Note: every value here is a machine-learned estimate of the named method's result; none was calculated or measured. Some random noise has been added.

The entry for a single N atom replacing Si sitting between the IrSi film and the Si(110) surface (remark: an idealized interface) records the ML-estimated r2SCAN minimum segregation energy (interface minus semiconductor interior, at the most favourable site) as about -1.52 eV.
The ML-estimated HSE06 result for the pairwise binding energy of a single Ta atom replacing Al in the first coordination shell of substitutional Sc on the Al site in AlAs (remark: all defects neutral) is 0.54 eV.
The ML-estimated HSE06 prediction for the interstitial trapping energy of the defect in silicon made by adding interstitial Ti to a vacancy with one Ge on neighbouring lattice sites (remark: all defects neutral) is about 3.40 eV.
Here the pairing energy (isolated neutral defects minus neutral pair, positive if bound) for a defect pair in SiGe (F-43m) with the Co_i defect next to the Sr-on-Ge substitution is given by ML-estimated HSE06 as 2.4 eV.
With exchange and correlation described by ML-estimated r2SCAN+rVV10, the relaxed work of separation (impurity left on the energetically preferred surface) for Mg(0001) on anti-rutile-type Ti2N(111) with 12.5 atoms of C per square nanometre trapped beneath the film (remark: this method has passed no lab check, and failed one on pairs that react) is about 2.0 J/m2.
Within ML-estimated HSE06, the binding energy (neutral pair relative to its separate neutral parts, positive if bound) for monolayer MoS2 containing Ru substituting for Mo and a single Mo vacancy as nearest neighbours comes to 0.9 eV.
As for S occupying one O site and the Au-on-Si substitution on neighbouring sites in orthorhombic Si2N2O, the pairing energy (isolated neutral defects minus neutral pair, positive if bound) with ML-estimated HSE06 comes out at 1.50 eV.
We report the ML-estimated HSE06 binding energy (drop in energy from two distant neutral defects to one neutral pair) for SiGe, ordered as zinc blende (the real alloy is random) containing In at a site normally held by Ge and Be at a site normally held by Si as nearest neighbours as about 0.4 eV.
Question: For Mg(0001) on W-ended CuAl2-type W2B(001) with H at 0.95 monolayer coverage between them (remark: this method has passed no lab check, and failed one on pairs that react), what is the interfacial work of separation (both surfaces relaxed, impurity retained by the one that binds it more strongly) in ML-estimated r2SCAN+rVV10? Answer: 2.18 J/m².
Method: ML-estimated HSE06; property: binding energy (separated minus paired, all defects neutral); structure: a vacancy and Ni on the Ge sublattice on neighbouring sites in Ge; value: 1.3 eV.
Within ML-estimated r2SCAN+rVV10, the relaxed separation energy per unit area for the Sn(100)/β-gallia-type Ga2O3(100) interface after the addition of 4.9e14 atoms/cm² of C (remark: this method failed a lab check: a work of adhesion's change between two substrates) comes to 0.4 J/m².
Q: What is the ML-estimated r2SCAN interfacial segregation energy for Eu (bcc) on Si(001) with substitutional B at the interface (remark: an idealized interface)? A: -1.4 eV.
Method: ML-estimated r2SCAN; property: segregation energy; structure: Sn on a host lattice site at the Ge(111) face beneath a layer of Hf5Si3 (Mn5Si3 type) (remark: an idealized interface); value: 0.0 eV.
